All values below are estimates from a machine-learned model of what the named method would give, not calculations or measurements. Some random noise has been added.

In estimated r2SCAN+rVV10, the relaxed work of separation associated with an interface holding 13.7 atoms of Al per square nanometre between Co(0001) and fluorite-type ThO2(111) (remark: this method failed a lab check: a work of adhesion's change between two substrates) is 1.0 J m-2.
If estimated DFT-HSE06 is used for As on S's site next to N on S's site in 2H-WS2 (P63/mmc), the resulting binding energy of the complex (neutral defects, positive = bound) is 0.65 eV.
For a system consisting of Ge at a site normally held by Si sitting between the NbPt2 film and the Si(110) surface (remark: an idealized interface), the estimated DFT-r2SCAN segregation energy (energy change on moving the dopant from inside the semiconductor to its most stable interface site) is 0.35 eV.
The short answer is that the estimated DFT-HSE06 Eb (neutral defects, positive if bound) for a vacancy of In next to interstitial Al in zinc-blende InP (F-43m) is about 5.31 eV.
For the interfacial segregation energy (energy at the preferred interface site, taking the semiconductor interior as zero) of an interface between Y2Au and SiGe(001) containing the Zr_i defect (remark: an idealized interface), estimated DFT-r2SCAN yields -1.9 eV.
The predicted bulk-to-interface segregation energy for one P atom in place of a host Si atom at the buried interface of Ca-covered Si(001) (remark: an idealized interface), using estimated DFT-r2SCAN, is -1.6 eV.
For the C-on-Si substitution at the Ti2Pd3/SiGe(110) interface (remark: an idealized interface), the estimated DFT-r2SCAN segregation energy (minimum dopant energy over interface sites minus its energy within the semiconductor) is about -0.40 eV.
In this work, the work of separation (relaxed separated slabs minus the joined interface, per unit area, with the impurity on its preferred side) for the Pd(111)/rock salt-type BaO(001) junction incorporating an amount of C equivalent to 3/4 ML (remark: not checked against measurements) at the estimated DFT-r2SCAN level is 1.6 J m-2.
Next is the Ta-Pd pair (Ta_Si–Pd_i) in zincblende Si0.5Ge0.5 (ordered alloy), where estimated DFT-HSE06 puts the association energy (energy released on pairing) for neutral pair from neutral constituents at 1.1 eV.
The value we adopt for the estimated DFT-r2SCAN interfacial segregation energy (energy at the preferred interface site, taking the semiconductor interior as zero) of interstitial Na at the SiGe(001) face beneath a layer of V3Si (remark: an idealized interface) is -0.8 eV.
